# Output of a DFT surrogate for real and hypothetical materials

[ML-DFT-r2SCAN] In2Rh4FeMg [P4/mmm]: transverse speed of sound = 2.93 km/s
[ML-r²SCAN+rVV10] C18H32MnN2S8P2 [P-1]: transverse speed of sound = 1.97 km/s
[ML-r²SCAN+rVV10] NaAgSiS3 [C2221]: transverse speed of sound = 1.94 km/s
[ML-DFT-r2SCAN] Ba2MgGa3 [Cm]: transverse speed of sound = 2.07 km/s
[ML-DFT-r2SCAN] MoTbS4F [P21/c]: transverse speed of sound = 2.49 km/s
[ML-DFT-r2SCAN] ScBe15Zn4Mo12Au4 [P4/mmm]: transverse speed of sound = 3.32 km/s
[ML-DFT-r2SCAN] Ni9Ga12In4Mg3La2 [Pmc21]: transverse speed of sound = 2.72 km/s
[ML-DFT-r2SCAN] calcium stannate (CaSnO3) [Pnma]: transverse speed of sound = 4.00 km/s
[ML-r²SCAN+rVV10] Sr2Mg2P3 [C2/m]: transverse speed of sound = 3.53 km/s
[ML-DFT-r2SCAN] Ca2Ni2Ga [Immm]: transverse speed of sound = 2.62 km/s
[ML-DFT-r2SCAN] GaCr3CN [P-3m1]: transverse speed of sound = 4.19 km/s
[ML-r²SCAN+rVV10] Ba2CrInS5 [Cmc21]: transverse speed of sound = 2.37 km/s
[ML-DFT-r2SCAN] GaSr3Si3 [Imm2]: transverse speed of sound = 3.16 km/s
[ML-r²SCAN+rVV10] Al2Ba3P4 [R-3m]: transverse speed of sound = 2.49 km/s
[ML-DFT-r2SCAN] GaAg2Gd [Pnma]: transverse speed of sound = 1.86 km/s
[ML-DFT-r2SCAN] Li3Ga2 [R-3m]: transverse speed of sound = 3.30 km/s
[ML-r²SCAN+rVV10] C2H6N2O [P-1]: transverse speed of sound = 2.15 km/s
[ML-r²SCAN+rVV10] Tl2Al5Se8 [Pmna]: transverse speed of sound = 1.67 km/s
[ML-r²SCAN+rVV10] La4NTe2S [P2/m]: transverse speed of sound = 2.48 km/s
[ML-DFT-r2SCAN] Al6NiY2Si4 [R-3m]: transverse speed of sound = 4.14 km/s
[ML-DFT-r2SCAN] Ba2YNi3O7 [Pmmm]: transverse speed of sound = 3.33 km/s
[ML-r²SCAN+rVV10] C2H6N2S [P-1]: transverse speed of sound = 1.97 km/s
[ML-DFT-r2SCAN] MnNi3Ga2 [P-3m1]: transverse speed of sound = 2.40 km/s
[ML-DFT-r2SCAN] Mn2Ir3Hf [P4/mmm]: transverse speed of sound = 2.56 km/s